Estimates, from a fitted model

# ML-estimated static dielectric constant
Ba0.92Sr0.08TiO3, 359
PbSn0.23Ti0.77S3, 102
TiMoCoO6, 18.0
Cs3FePd6Cl18, 6.2
Rb4Hg3WO8, 9.4
Na3ScBiP3O12, 14.0
EuBe2P2, 14.4
ZrFe0.1445Os0.0255Se2, 29.7
Sr2CuGe2O7, 8.8
SrNb1.6Ta0.4O11P2, 20.2
Zn3Tl2O6, 12.6
Cd2CoGe2O7, 10.4
LuCrTe2O7, 15.3
Cu3MgNb2O9, 14.3
AgTeClO5, 8.4